Mg$_{2}$Ge$_{3}$O$_{8}$ [P6$_{3}$mc, no. 186], paired Mg-on-Ge and Ge-on-Mg antisites, charge: 0 by ML-DFT (r2SCAN) => energy to exchange two nearby atoms 0.58 eV
Sn$_{3}$GeS$_{4}$ [Pm, no. 6] by ML-hybrid DFT (HSE06) => electronic permittivity 11.7
HfIrSn [P$\bar{6}$2m, no. 189] by ML-DFT (r2SCAN) => plasma frequency 2.75 eV
Ba$_{3}$CaSb$_{2}$S$_{9}$ [P6$_{3}$/m, no. 176], (0001) slab by ML-DFT (r2SCAN) => ionization energy 4.90 eV
Pd$_{8}$Bi$_{2}$Se [C2/m, no. 12] by ML-DFT (r2SCAN) => predicted band gap 0.00 eV
Sc$_{2}$ZnBi$_{2}$Pt$_{2}$N$_{3}$O$_{8}$ [P$\bar{1}$, no. 2] by ML-DFT (r2SCAN) => predicted band gap 0.03 eV
KBr(110) covered by CoAl(110) by ML-r2SCAN+rVV10 (remark: this method failed a lab check) => work of separation 0.40 J/m²
amorphous As64Al20Sc16 oxynitride with 15% N by ML-hybrid DFT (HSE06) (remark: a learned potential made the glass) => predicted gap with tail states 3.96 eV
Ca$_{2}$Au$_{7}$Ga [P$\bar{4}$m2, no. 115], (112) slab by ML-r2SCAN+rVV10 => surface energy 0.94 J/m2
BaZnGaF$_{7}$ [P2$_{1}$/c, no. 14], (100) slab by ML-DFT (r2SCAN) => ionization energy 8.20 eV
amorphous Si$_{24}$Ti$_{8.9}$Y$_{1.4}$O$_{61.8}$N$_{3.9}$ by ML-DFT (r2SCAN) (remark: a learned potential made the glass) => formation energy -2.85 eV/atom
KAlSi3P4 [P21/m] by ML-vdW-DF-cx => formation energy -0.36 eV/atom
amorphous Si$_{17.6}$Al$_{14.2}$Zr$_{4.2}$Hf$_{2.3}$O$_{46.3}$N$_{15.4}$ by ML-r2SCAN with HSE06's shift (remark: a learned potential made the glass; this method failed a lab check) => predicted Tauc gap 4.36 eV
LiTlS2 [R-3m] by ML-DFT (r2SCAN) => hole mass 0.87 m_e
In$_{0.375}$Ga$_{0.625}$As–Cd$_{0.6875}$Mg$_{0.3125}$S heterointerface on a (001) InP substrate by ML-HSE06 + SOC (remark: this method failed a lab check) => electron barrier from the first layer into the second 0.36 eV
Sc2O3 [Ia-3], F on O's site, in the growth that favours it most by ML-r2SCAN with HSE06 band edges (remark: further charges may be stable) => formation energy with Fermi level in mid gap -1.57 eV
titanium monoselenide (TiSe) [Fm$\bar{3}$m, no. 225] by ML-rev-vdW-DF2 => predicted band gap 0.00 eV
ScAl$_{3}$InGa$_{3}$N$_{8}$ [P6$_{3}$mc, no. 186], (21$\bar{3}$0) slab by ML-RPBE => adsorption energy of H by RPBE -0.57 eV
Ba3LaCuAs4 [Pc], C on As's site by ML-hybrid DFT (HSE06) (remark: further charges may be stable) => transition level above valence band (0/-1) 0.48 eV
amorphous Si-Zn (41 at.% Zn, balance Si) by ML-DFT (r2SCAN) (remark: a learned potential made the glass) => density 4.31 g/cm³
Hg-doped Pd at 800 K by ML-DFT (r2SCAN) => free energy of segregation to grain boundaries -0.22 eV
Co₇ZnB₄ (cobalt zinc boride) [Amm2] by ML-DFT (PBEsol) => shear modulus 126 GPa
zinc thioaluminate (ZnAl$_{2}$S$_{4}$) [P$\bar{3}$m1, no. 164] by ML-r2SCAN and r2SCAN+rVV10 => static dielectric constant 9.1
amorphous SiO2/HfO2 with an oxide layer of 50% Mg and 50% In by ML-DFT (r2SCAN) (remark: a learned potential made the glass; this method failed a lab check; the HfO2 is largely crystalline) => threshold shift -0.264 V